To the reader: each result here is what a machine-learned model estimates the named functional would give, not a calculation or measurement. Some random noise has been added.

The surrogate HSE06 data give the binding energy (cost of moving the two defects far apart, all species neutral) for the first-neighbour pair formed by substitutional Hf on the Si site and the Ge_Si substitutional defect in silicon as 0.2 eV.
Next is an interstitial W atom adjacent to a substitutional N atom in Si (remark: all defects neutral), where surrogate HSE06 puts the pairwise binding energy at 2.4 eV.
[surrogate HSE06] The neutral-state binding energy for the Al_Ge substitutional defect next to a single Be atom replacing Ge in Ge (Fd-3m) is 0.2 eV.
Turning to CrB-type TaB(111) coated with RuAl(110), with a sheet density of 4.9e14 F atoms per cm² at the boundary (remark: this method has passed no lab check, and failed one on pairs that react), the surrogate r2SCAN+rVV10 relaxed interfacial work of separation amounts to 2.16 J/m2.
At the surrogate HSE06 level, the defect-pair binding energy for Pd at a site normally held by Si as a nearest neighbour of Sc on the Ge sublattice in SiGe, ordered as zinc blende (the real alloy is random) (remark: all defects neutral) is 2.16 eV.
Entry for interstitial vanadium immediately neighbouring P substituting for Hf in monoclinic HfO2: surrogate HSE06 pair binding energy (energy of the isolated neutral defects minus that of the neutral pair) = about 4.25 eV.
At the surrogate r2SCAN+rVV10 level, the work of separation for a layer of NiAl(110) on a substrate of V2C(111) (ζ-Fe2N structure) with F at a coverage of 0.18 ML sandwiched between them (remark: this method has passed no lab check, and failed one on pairs that react) is 1.7 J/m².
In surrogate HSE06, the association energy (energy released on pairing, with all species neutral) associated with a complex of the B_i defect and the O interstitial at nearest-neighbour separation in SiGe is 1.8 eV.
For the neutral complex binding energy of a pair of adjacent defects in SiGe (F-43m) comprising substitutional Na on the Si site and the Cr_Ge substitutional defect, surrogate HSE06 yields about 2.2 eV.
Surrogate r2SCAN impurity-modified work of separation for the Sn(100)/RuSi(110) (caesium chloride structure) boundary decorated with 7.0e14 H atoms per square centimetre (remark: not checked against measurements): 0.6 J/m2.
Using surrogate r2SCAN, we find that the best-site segregation energy (interface minus semiconductor interior) for substitutional Bi placed at the Ti-on-SiGe(110) interface (remark: an idealized interface) is -1.46 eV.
Method: surrogate r2SCAN; property: relaxed separation work; structure: a layer of Pb(001) on a substrate of NiSi(111) (MnP structure) with a sheet density of 2.6e14 H atoms per cm² sandwiched between them (remark: not checked against measurements); value: about 1.0 J/m².
For the first-neighbour pair formed by the C_Si substitutional defect and vanadium at a site normally held by Si in silicon, the surrogate HSE06 defect binding energy (pair and separate parts all uncharged, positive means bound) is about 1.5 eV.
The trapping energy (energy released when the neutral cluster binds one more neutral interstitial) that surrogate HSE06 assigns to the dopant-decorated vacancy CV in silicon after capturing the Pd_i defect is about 4.0 eV.
